Calculated results with some random noise added

fcc Pt, Mn_Pt–V_Pt complex
functional: approximate r2SCAN
remark: In r2SCAN the guest polarises the host, so that the supercell has 16 Bohr magnetons at the lowest form, and 8 at the saddle
migration barrier (in all three dimensions): 1.58 eV

ZrO2 (space group P21/c), Ni in interstitial configuration carrying total charge +2, monoclinic
functional: approximate r2SCAN
remark: At the highest saddle the closed shell isn't the lowest electronic state; If the spin changes on the way, to 2 unpaired electrons, the barrier in r2SCAN could be as low as 3.06 eV; If the spin changes on the way, to 2 unpaired electrons, the barrier in HSE06 could be as low as 2.79 eV
kinetic barrier to long-range diffusion (within the (1 0 0) plane): 3.94 eV

TiO2, interstitially diffusing C in the +4 charge state, anatase
functional: approximate r2SCAN
migration enthalpy (in all three dimensions): 1.12 eV

fluorite CaF2, +1 state of vacancy-mediated Cl_F (V_F partner)
functional: approximate r2SCAN
long-range migration barrier (in all three dimensions): 0.31 eV

wurtzite GaN, +1 state of In on interstitial sites
functional: approximate r2SCAN
remark: In r2SCAN a form with the displaced host atom further from the guest, or the host further rearranged, lies up to 0.2 eV below the lowest compact form
migration barrier (within the (0 0 1) plane): 1.75 eV

TiSi2, substitutional B on the Si sublattice diffusing with a Si vacancy, C54
functional: approximate r2SCAN
diffusion barrier (along [1 1 0]): 1.14 eV

ZnO (space group P63mc), vacancy-mediated Li_Zn (V_Zn partner), q = -3, wurtzite
functional: approximate r2SCAN
remark: The guest and the vacancy have formal charges of one sign, so they may repel, and be kept together only by the definition
migration barrier (within the (0 0 1) plane): 1.46 eV

GaAs (space group F-43m), O atom at an interstitial site with charge 0, zinc-blende
functional: approximate r2SCAN
diffusion barrier (in all three dimensions): 1.11 eV

Si3N4 (space group P63/m), Ar migration by the interstitial mechanism, β-phase, charge 0
functional: approximate r2SCAN
rate-limiting migration barrier (along [0 0 1]): 0.27 eV

C (space group Fd-3m), S on C moving with a neighbouring V_C, q = 0, diamond-cubic
functional: approximate r2SCAN
remark: The program warned of excitonic_instability at the lowest form or on the highest hop, so an electronic state may not be the lowest
activation energy for migration (in all three dimensions): 7.67 eV

SiC (space group P63mc), Ca migration by the interstitial mechanism, 4H, charge +2
functional: approximate r2SCAN
migration barrier (within the (0 0 1) plane): 2.71 eV

rutile GeO2, La_Ge-V_Ge pair [-5]
functional: approximate HSE06
hopping barrier for long-range diffusion (along [0 0 1]): 2.75 eV

HfO2 (space group P21/c), Ta migration by the interstitial mechanism, monoclinic, charge +5
functional: approximate r2SCAN
rate-limiting migration barrier (along [1 0 1]): 2.5 eV

Si2N2O (space group Cmc21), Be atom at an interstitial site in the +2 charge state, orthorhombic
functional: approximate HSE06
migration enthalpy (along [0 0 1]): 1.08 eV

Al2O3, Ag in interstitial configuration in the +1 charge state, θ-phase
functional: approximate r2SCAN
remark: The lowest form's or the saddle's largest moves, in the smaller cell and then in HSE06, add up to over 0.8 Å, so HSE06's value is less sure
migration enthalpy (along [0 1 0]): 0.15 eV

wurtzite BeO, Ni_i in charge state +2, unpaired electrons: 2
functional: approximate HSE06
migration energy (within the (0 0 1) plane): 1.84 eV

Y2O3, -4 state of Ca_Y with a neighbouring V_Y, bixbyite
functional: approximate r2SCAN
remark: The guest and the vacancy have formal charges of one sign, so they may repel, and be kept together only by the definition
migration barrier (in all three dimensions): 2.63 eV

wurtzite AlN, C_N bound to a nearest-neighbour N vacancy in charge state 0
functional: approximate HSE06
kinetic barrier to long-range diffusion (within the (0 0 1) plane): 5.45 eV

Y3Al5O12 (space group Ia-3d), C_O + V_O complex with charge 0, garnet
functional: approximate r2SCAN
migration enthalpy (in all three dimensions): 2.86 eV

rutile SnO2, La atom at an interstitial site carrying total charge +3
functional: approximate r2SCAN
remark: The lowest form's or the saddle's largest moves, in the smaller cell and then in HSE06, add up to over 0.8 Å, so HSE06's value is less sure
migration barrier (in all three dimensions): 1.69 eV

bixbyite Sc2O3, +4 state of the Hf interstitial
functional: approximate r2SCAN
remark: In r2SCAN another form that isn't compact lies up to 0.1 eV below the one that the barrier counts from
migration barrier (in all three dimensions): 2.6 eV

BAs (space group F-43m), interstitial S diffusion, zinc-blende, charge 0
functional: approximate r2SCAN
rate-limiting migration barrier (in all three dimensions): 1.16 eV

Ga2O3 (space group C2/m), Ge_Ga bound to a nearest-neighbour Ga vacancy [-2], β-phase
functional: approximate HSE06
migration barrier (along [0 1 0]): 2.71 eV

BN (space group P63/mmc), Mo migration by the interstitial mechanism, hexagonal, charge +2, unpaired electrons: 2
functional: approximate r2SCAN
migration barrier (within the (0 0 1) plane): 2.48 eV